Values estimated by a neural network for real and hypothetical materials:

ML-r2SCAN with HSE06 band edges run on tetragonal barium orthostannate (I4/mmm), K at the Ba position (K_Ba), at the defect's most favorable μ limit (remark: further charges may be stable) finished: defect formation energy with EF halfway between the VBM and CBM = -0.11 eV